Estimates for ideal, clean interfaces

According to estimated r2SCAN+rVV10, Mo<sub>2</sub>N(001) (I4<sub>1</sub>/amd) on LaCuOSe(100) (P4/nmm) (remark: this method failed a lab check: work of separation) has a work of separation of 1.46 J m⁻².